Learned estimates of DFT results for known or invented materials (not first-principles results)

At the ML-vdW-DF3-opt2 level, Pd8Bi2S (space group Immm, no. 71) shows a magnetic moment of 0.000 μB/atom.

According to ML-r²SCAN, ZnMn4O8 (space group R-3m, no. 166) has a magnetic moment of 0.674 μB/atom.

At the ML-r2SCAN+U level, Ac8Cu7AsAl24 (space group Pm-3m) shows a magnetic moment of 0.000 μB/atom.

According to ML-PBEsol, Sn3Se2S4 (space group P42/n) has a magnetic moment of 0.000 μB/atom.

At the ML-r²SCAN level, Mg3Pt4Al (space group I4/mmm, no. 139) shows a magnetic moment of 0.000 μB/atom.

At the ML-HSE06 level, caesium tellurate (Cs2TeO4) (space group C2/m, no. 12) shows a magnetic moment of 0.000 μB/atom.

According to ML-r²SCAN, Sr2GeBi (space group P-1, no. 2) has a magnetic moment of 0.000 μB/atom.

At the ML-HSEsol level, zinc diphosphide (ZnP2) (space group C222_1, no. 20) shows a magnetic moment of 0.000 μB/atom.

According to ML-r²SCAN, dinickel orthosilicate (Ni2SiO4) (space group Fddd, no. 70) has a magnetic moment of 0.000 μB/atom.

According to ML-r²SCAN, PdAg6Au (space group P4/mmm, no. 123) has a magnetic moment of 0.000 μB/atom.

According to ML-PBEsol, GaSnO2 (space group P2_1/c, no. 14) has a magnetic moment of 0.000 μB/atom.

At the ML-PBEsol level, MoHf2Zr2N5 (space group R-3m, no. 166) shows a magnetic moment of 0.000 μB/atom.

According to ML-r²SCAN, InSbO3 (space group Pnma) has a magnetic moment of 0.000 μB/atom.

At the ML-r²SCAN level, LaYMn2Fe2B2P2 (space group R-3m) shows a magnetic moment of 0.001 μB/atom.

According to ML-r²SCAN, Ti34V2Pd35 (space group P-43n, no. 218) has a magnetic moment of 0.001 μB/atom.

According to ML-r²SCAN, Nb2NiO6 (space group P222) has a magnetic moment of 0.000 μB/atom.